Learned estimates of DFT results

Hf2Ga3 on 3C-SiC(110) was studied in ML-r2SCAN with HSE06 band edges (remark: this method failed a lab check), where its Schottky barrier height for holes equals 1.7 eV.
The (11-26) surface of La3Ta2 [R-3] was studied in ML-r2SCAN meta-GGA, where its half the trace of the surface stress tensor (tensile positive) equals 0.9 N/m.
Cu₈Al₂Si [C2/m, #12] was studied in ML-r2SCAN meta-GGA, where its interband part of Im ε(ω) at a photon energy of 2 eV equals 11.
LuTeF [R-3m, #166] (at a temperature of 300 K) was studied in ML-r2SCAN meta-GGA, where its median mean free path of heat-carrying phonons equals 18 nm.
Within ML-r2SCAN meta-GGA, GaMg₂PtSi [I4mm, #107] is found to have an interband part of Im ε(ω) at a photon energy of 1 eV of 21.
Within ML-r2SCAN meta-GGA, PbHClF₂ [P2₁/m, #11] is found to have a longitudinal sound velocity of 3.1 km s⁻¹.
a Mo₂C(010) (Pbcn)/CaWO₄(001) (I4₁/a) junction was studied in ML-r2SCAN+rVV10, where its interface dipole Δ equals 0.3 eV.
Within ML-r2SCAN meta-GGA, SnTe8Pd7Rh2 [P6/mmm] is found to have an unscreened Drude plasma energy of 3.0 eV.
Tl₂CeTm₂S₆ [C2/m, #12] was studied in ML-r2SCAN+rVV10, where its crystal binding energy relative to isolated atoms equals 5.1 eV per atom.
Y₆SnSi₂Se₃ [C2/m, #12] was studied in ML-r2SCAN meta-GGA, where its interband part of Im ε(ω) at a photon energy of 2 eV equals 10.
strontium tellurite [P2₁/c, #14] (at a temperature of 300 K) was studied in ML-r2SCAN meta-GGA, where its 4ph percentage of the scattering rate of heat-carrying modes equals 10.
A vanadium dopant on a tungsten site in Sr₃WN₄ [Pmn2₁, #31] was studied in ML-HSE06 hybrid DFT (remark: further charges may be stable), where its charge-state transition level (1-/0) under the CBM equals 2.0 eV.